None of the values below was calculated or measured; each is a machine-learned estimate of what the named method would yield. Some random noise has been added.

Within surrogate hybrid DFT (HSE06), the E_bind for neutral pair from neutral constituents (isolated defects minus complex) for the Cu_i-Zr_Si complex in zinc blende Si0.5Ge0.5 (compositionally ordered alloy) comes to 1.9 eV.
Using surrogate hybrid DFT (HSE06), we find that the binding energy (positive if they attract) (between neutral defects) for the Sn_Ge–Fe_i pair in α-germanium is about 0.5 eV.
Within surrogate hybrid DFT (HSE06), the E_bind for neutral pair from neutral constituents (isolated defects minus complex) for a niobium-vacancy complex in Ge comes to 2.39 eV.
In this work, the binding energy (neutral pair from neutral constituents, positive means attraction) for Al on Ge's site next to interstitial Ti in diamond-cubic Ge (Fd-3m) at the surrogate hybrid DFT (HSE06) level is 1.5 eV.
The table lists the surrogate hybrid DFT (HSE06) binding energy (positive if they attract) (between neutral defects) for the complex formed by substitutional Cu and a Zr interstitial defect in Ge as about 2.2 eV.
We consider a vacancy with two Ga and two As on neighbouring lattice sites in Ge, for which the surrogate hybrid DFT (HSE06) overall cluster binding energy (all species neutral, positive when more stable than the fully separated parts) is 4.14 eV.
For Zr_i-In_Si in zinc-blende SiGe (chemically ordered alloy), the pair binding energy (energy cost of separating the pair) for neutral defects expected from surrogate hybrid DFT (HSE06) is 1.9 eV.
Within the surrogate hybrid DFT (HSE06) approximation, the binding energy for neutral defects (energy cost of separating the pair) for a complex of an interstitial platinum atom and an interstitial iron atom in zinc-blende Si0.5Ge0.5 (F-43m, No. 216, ordered arrangement of the alloy atoms) takes the value 1.3 eV.
Surrogate hybrid DFT (HSE06) puts the interstitial trapping energy (energy before capture minus energy after, neutral charge states throughout) for the gold interstitial added to the dopant-decorated vacancy Be2V in Si at 4.6 eV.
Using surrogate hybrid DFT (HSE06), we find that the binding energy (positive = bound) for neutral pair from neutral constituents for Ta on Ge's site next to interstitial Au in zinc-blende SiGe (F-43m, an ordered alloy) is 3.1 eV.
As for a vacant site bordered by two Ge and two B in substitutional positions in Si, the total binding energy (energy released on assembling the neutral cluster from isolated neutral defects) with surrogate hybrid DFT (HSE06) comes out at about 2.0 eV.
Within the surrogate hybrid DFT (HSE06) approximation, the interstitial binding energy (relative to the existing neutral cluster and a distant neutral interstitial, positive if bound) for interstitial niobium attached to a monovacancy with four Se substituted in its first shell in Si takes the value 0.7 eV.
